Estimated by a model fitted to DFT

With surrogate r2SCAN+rVV10, we obtain for a film of P2_1/m Nb2Se3(10-1) on P2_13 RuGe(100) (remark: this method failed a lab check: work of separation) a work of separation of 1.2 J/m².
Calculations on a film of P6_3/mmc Cd(10-11) on P-62m Pd2Si(10-10) with surrogate r2SCAN+rVV10 yield a work of separation of 2.36 J/m².
Calculations on Pnma SrCaSi(100) on Fddd Ag2SO4(001) with surrogate r2SCAN+rVV10 yield a work of separation of 1.7 J/m².
Calculations on a film of I4_1/amd CaCrO4(101) on Immm Li2PdO2(001) with surrogate r2SCAN+rVV10 yield a work of separation of 0.94 J/m².
Calculations on a film of Pm-3m YMg(100) on Fm-3m Cu(111) with surrogate r2SCAN+rVV10 yield a work of separation of 2.74 J/m².
Calculations on a film of Fd-3m Co3O4(100) on P4mm PbTiO3(100) with surrogate r2SCAN+rVV10 yield a work of separation of 2.38 J/m².
With surrogate r2SCAN+rVV10, we obtain for a film of Pm-3m TmMg(110) on Pnma HfSi(110) a work of separation of 2.65 J/m².
With surrogate r2SCAN+rVV10, we obtain for a film of P6_3/mmc Zn(10-10) on Fm-3m NdTe(100) a work of separation of 1.17 J/m².